Surrogate-model predictions for known or invented materials (not calculations)

compound	symmetry	case	functional	result
Sn3(AsO4)F3	R3	neutral F-site vacancy, in the fluorine-rich limit	ML-r2SCAN meta-GGA	unrelaxed formation energy 4.54 eV
Ba2Zn(OH)6	P21/c	-	ML-r2SCAN meta-GGA	distance to the next valence band 0.003 eV